Approximate values from a learned model for real and hypothetical materials.

| Compound | Symmetry | Case | Theory | VBM depth below vacuum [eV] |
|---|---|---|---|---|
| (10-10) PbCaSn(PO<sub>4</sub>)<sub>2</sub> surface | No. 173 | from the bulk band edges | ML-HSE | 6.9 |